Surrogate-model predictions

α-alumina in R-3c, Si_O-K_i complex / ML-estimated HSE / Eb ((Si_O-K_i)⁺³ from Si_O⁺² + K_i⁺¹, > 0 is attractive): -0.07 eV